Estimated by a model fitted to DFT

According to estimated HSE06, a complex of Re at an Al site and the N vacancy in wurtzite AlN has a binding energy (attraction positive) for Re_Al(-1) + v_N(0) → Re_Al–v_N(-1) of 2.77 eV.
According to ML-HSE06, a Ca_Ga substitution next to Mo replacing a Ga atom in wurtzite GaN (remark: shallow levels aren't counted) has a transition level below conduction band (+1/0) of 1.18 eV.
At the ML-predicted HSE06 level, H at a site normally held by C next to one Mg atom in place of a host Si atom in 3C-SiC (space group F-43m) (remark: shallow levels aren't counted) shows a position of the 0/-1 level above the VBM of 0.88 eV.
According to ML-predicted HSE06, the Cd_Sr-Cr_i complex in tetragonal SrTiO3 has a binding energy of the +1 complex of 0.38 eV.
According to surrogate HSE06, the Co_i defect directly beside substitutional Pd on the Si site in c-Si has a pair binding energy at total charge 0 of 0.97 eV.
At the ML-estimated HSE06 level, a complex of one Cu atom in an interstitial position and one K atom in an interstitial position at nearest-neighbour separation in α-quartz SiO2 (space group P3221) (remark: shallow levels aren't counted) shows a transition level above valence band (+3/+2) of 0.94 eV.
According to surrogate HSE06, Hf on Ca's site next to interstitial N in fluorite CaF2 has a binding energy (positive if they attract) (Hf_Ca(+2) + N_i(+1) → Hf_Ca–N_i(+3)) of -0.59 eV.
According to ML-HSE06, Al on C's site next to interstitial Co in cubic diamond (C) has a binding energy evaluated at the conduction band's bottom of 0.23 eV.
According to estimated HSE06, a nearest-neighbor pair of titanium at a hafnium site and barium in place of one hafnium atom in HfZrO4 (space group Pc) (an ordered alloy) has a binding energy (positive if they attract) (Ba_Hf(-2) + Ti_Hf(-2) → Ba_Hf–Ti_Hf(-4)) of -0.39 eV.
At the ML-estimated HSE06 level, Ta on Ti's site next to interstitial N in anatase TiO2 (remark: shallow levels aren't counted) shows a charge transition level (+3/+2) below the conduction band minimum of 1.59 eV.
At the ML-HSE06 level, the C_i-Cr_i pair in bixbyite In2O3 shows a binding energy of the +1 complex of 1.4 eV.
According to ML-estimated HSE06, the H interstitial with a single S atom replacing O as its nearest neighbour in C-type Y2O3 (remark: shallow levels aren't counted) has a ε(+3/+1) referenced to the valence band edge of 1.41 eV.
According to estimated HSE06, Mg substituting for In paired with Nb substituting for In in zinc-blende InP (remark: shallow levels aren't counted) has a transition level above valence band (+1/0) of 1.03 eV.
At the ML-predicted r2SCAN level, La(i) in the +3 charge state in ZrO2 (tetragonal) shows an activation energy for migration of 2.4 eV.
At the estimated HSE06 level, a complex of a N_O substitution and sulfur at an oxygen site in wurtzite ZnO shows a binding energy, neutral complex from neutral partners of 0.19 eV.
According to estimated HSE06, Sr substituting for Al as a nearest neighbour of an interstitial H atom in α-Al2O3 has an equilibrium binding energy at mid-gap of 0.97 eV.
At the ML-HSE06 level, B(Ga) diffusing via V(Ga) [-2] in GaSb (space group F-43m) (zinc-blende) shows a rate-limiting migration barrier of 2.18 eV.
At the estimated HSE06 level, Nb_int in charge state +5 in Sc2O3 (bixbyite) shows a long-range migration barrier of 2.41 eV.
At the ML-predicted HSE06 level, a complex of substitutional Al on the Ge sublattice and a Cl atom at an interstitial site in germanium shows a binding energy when E_F lies at mid-gap of 0.9 eV.
According to estimated HSE06, a complex of C in place of one B atom and a Co_i interstitial in cubic BN has a binding energy for all-neutral constituents of 2.57 eV.
At the estimated DFT-HSE06 level, the oxygen interstitial complexed with the vanadium interstitial in 2H-WSe₂ (remark: shallow levels aren't counted) shows a transition level above valence band (0/-1) of 1.38 eV.
According to estimated HSE06, a complex of substitutional Sc on the In site and As on the O sublattice at nearest-neighbour separation in InGaZnO4 (space group P2/m) (an ordered alloy) has a complex binding energy with E_F at the conduction band's bottom of -0.03 eV.
According to surrogate HSE06, the Lu-on-Hf substitution in the first coordination shell of the Si-on-Hf substitution in hafnon, HfSiO4 (remark: shallow levels aren't counted) has a +1/0 level relative to the VBM of 0.74 eV.
At the surrogate HSE06 level, As in place of one O atom paired with a Ca_Hf substitution in monoclinic HfO2 shows a binding energy of the pair in charge state -2 of 0.37 eV.